{"formula": "NdBCTe", "sg": "Cmce", "xc": "ML-r²SCAN", "phonon-limited resistivity at 300 K [μΩ cm]": 43.0}
{"formula": "barium dysprosium tantalum oxide (Ba2DyTaO6)", "sg": "P21/c", "xc": "ML-r2SCANh", "remark": "without LO-TO splitting", "highest zone-center phonon [cm⁻¹]": 833}
{"formula": "Y3Co5Si10", "sg": "Amm2", "xc": "ML-r²SCAN", "predicted band gap [eV]": 0.00}
{"formula": "melt-quenched amorphous Nb0.47Zr0.45Ba0.08O2.155", "xc": "ML-r2SCAN+rVV10", "remark": "a learned potential made the glass", "formation energy [eV/atom]": -3.25}